Rough figures, taken from calculations and perturbed at random

zirconium nitride (Fm-3m), diffusion of the Co$_{Zr}$-V$_{Zr}$ complex, rock-salt; approximate r²SCAN (remark: The lowest form has the vacancy as far from the guest as the definition allows, so they may repel, and be kept together only by the definition); migration barrier for 3D diffusion 3.47 eV
aluminum arsenide (F-43m), diffusion of interstitial Ni, zinc-blende, q = 0; approximate r²SCAN; migration barrier for 3D diffusion 0.59 eV
germanium dioxide (P3$_{1}$21), diffusion of interstitial N, α-quartz, q = -1; approximate r²SCAN; migration barrier for 3D diffusion 1.94 eV
silicon carbide (P6$_{3}$mc), diffusion of interstitial Fe, 4H, q = 0, unpaired electrons: 2; approximate HSE06; E$_{m}$ in the (0 0 1) plane 1.8 eV
yttrium fluoride (Pnma), diffusion of interstitial Ni, orthorhombic, q = 0; approximate HSE06; migration barrier height along [0 1 0] 0.81 eV
lanthanum oxide (P-3m1), diffusion of the B$_{La}$-V$_{La}$ complex, hexagonal, q = -3; approximate HSE06; E$_{m}$ in the (0 0 1) plane 1.52 eV
hafnium oxide (Pca2$_{1}$), diffusion of interstitial Cr, polar orthorhombic, q = +3, unpaired electrons: 3; approximate r²SCAN; migration barrier height along [0 0 1] 3.19 eV
ZrSiO4 (I41/amd), He migration by the interstitial mechanism, zircon-type, charge 0; approximate r²SCAN; migration barrier height along [0 0 1] 0.51 eV
zirconia (P2$_{1}$/c), diffusion of interstitial K, monoclinic, q = +1; approximate r²SCAN; migration barrier height along [0 1 0] 2.64 eV
gallium antimonide (F-43m), diffusion of interstitial Cu, zinc-blende, q = +1; approximate r²SCAN; migration barrier for 3D diffusion 0.43 eV
silicon nitride (P6$_{3}$/m), diffusion of interstitial Fe, β-phase, q = 0, unpaired electrons: 2; approximate r²SCAN; migration barrier height along [0 0 1] 0.16 eV
disilicon dinitride oxide (Cmc2$_{1}$), diffusion of interstitial Co, orthorhombic, q = 0, unpaired electrons: 1; approximate r²SCAN; migration barrier height along [0 0 1] 0.84 eV
GaInAs$_{2}$ (P-4m2), diffusion of interstitial La, ordered zinc-blende, q = +3; approximate HSE06; E$_{m}$ in the (0 0 1) plane 0.83 eV
BN (P63/mmc), Br migration by the interstitial mechanism, hexagonal, charge -1; approximate r²SCAN; E$_{m}$ in the (0 0 1) plane 0.01 eV
zinc selenide (F-43m), diffusion of interstitial Ru, zinc-blende, q = +2; approximate r²SCAN (remark: The program warned of excitonic_instability at the lowest form or on the highest hop, so an electronic state may not be the lowest; At the highest saddle the closed shell isn't the lowest electronic state; If the spin changes on the way, to 2 unpaired electrons, the barrier in r2SCAN in the smaller cell could be as low as 1.50 eV; If the spin changes on the way, to 4 unpaired electrons, the barrier in r2SCAN could be as low as 1.34 eV); migration barrier for 3D diffusion 2.68 eV
zinc oxide (P6$_{3}$mc), diffusion of interstitial He, wurtzite, q = 0; approximate r²SCAN; migration barrier height along [0 0 1] 1.27 eV
molybdenum disulfide (P6$_{3}$/mmc), diffusion of interstitial As, bulk 2H, q = 0, unpaired electrons: 1; approximate HSE06 (remark: r2SCAN's barrier changed by -0.16 eV from the smaller supercell to the larger, so it may not be converged in the cell's size; By r2SCAN's final energies the form with 3 unpaired electrons is 0.04 eV lower, but its own barrier failed a test); E$_{m}$ in the (0 0 1) plane 0.05 eV
titanium disilicide (Fddd), diffusion of the Ge$_{Si}$-V$_{Si}$ complex, C54; approximate r²SCAN; migration barrier height along [3 -1 0] 1.1 eV
SnO (P4/nmm), S migration by the interstitial mechanism, tetragonal, charge 0; approximate HSE06; E$_{m}$ in the (0 0 1) plane 1.2 eV
cuprous oxide (Pn-3m), diffusion of interstitial Pt, cuprite, q = 0; approximate r²SCAN (remark: The lowest form's or the saddle's largest moves, in the smaller cell and then in HSE06, add up to over 0.8 Å, so HSE06's value is less sure); migration barrier for 3D diffusion 0.08 eV
titanium (P6$_{3}$/mmc), diffusion of the Mn$_{Ti}$-V$_{Ti}$ complex, hcp; approximate r²SCAN; E$_{m}$ in the (0 0 1) plane 1.08 eV
yttrium oxyfluoride (R-3m), diffusion of interstitial S, rhombohedral, q = +2; approximate HSE06 (remark: In r2SCAN a form with the displaced host atom further from the guest, or the host further rearranged, lies up to 0.6 eV below the lowest compact form; In r2SCAN the search met a form with two or more host atoms on other elements' sites, 2.3 eV under the path's top); E$_{m}$ in the (0 0 1) plane 1.66 eV
tin dioxide (P4$_{2}$/mnm), diffusion of interstitial Mg, rutile, q = +2; approximate r²SCAN; migration barrier height along [0 0 1] 0.06 eV
Nb (Im-3m), vanadium migration by the vacancy mechanism, bcc, on Nb's site, paired with a vacancy of Nb; approximate r²SCAN; migration barrier for 3D diffusion 0.61 eV
germanium (Fd-3m), diffusion of interstitial Ti, diamond-cubic, q = +1, unpaired electrons: 3; approximate r²SCAN; migration barrier for 3D diffusion 0.82 eV
strontium titanate (I4/mcm), diffusion of interstitial Br, tetragonal, q = +1; approximate r²SCAN (remark: The lowest form's or the saddle's largest moves, in the smaller cell and then in HSE06, add up to over 0.8 Å, so HSE06's value is less sure); migration barrier for 3D diffusion 1.16 eV
gallium phosphide (F-43m), diffusion of the N$_{P}$-V$_{P}$ complex, zinc-blende, q = -1; approximate HSE06; migration barrier for 3D diffusion 2.62 eV
alumina (R-3c), diffusion of interstitial Be, corundum, q = +2; approximate r²SCAN; migration barrier for 3D diffusion 1.81 eV
Si (Fd-3m), B migration by the vacancy mechanism, diamond-cubic, on Si's site, paired with a vacancy of Si, charge -1, unpaired electrons: 2; approximate r²SCAN; migration barrier for 3D diffusion 1.81 eV
zinc telluride (F-43m), diffusion of interstitial C, zinc-blende, q = 0; approximate HSE06; migration barrier for 3D diffusion 0.64 eV
cadmium telluride (F-43m), diffusion of interstitial Pd, zinc-blende, q = 0; approximate r²SCAN; migration barrier for 3D diffusion 0.04 eV
zinc sulfide (F-43m), diffusion of interstitial As, zinc-blende, q = -1; approximate r²SCAN; migration barrier for 3D diffusion 0.38 eV